# Neural-network predictions (not simulated directly)

At the ML-DFT-r2SCAN level, a neutral Sc vacancy in orthorhombic perovskite neodymium scandate (μ_Sc at the Sc-rich limit) shows a formation energy of 14.2 eV.
At the ML-r2SCAN with HSE06 band edges level, the GaAs(110)/NbH2 interface (remark: this method failed a lab check) shows a Schottky barrier Φn of 0.5 eV.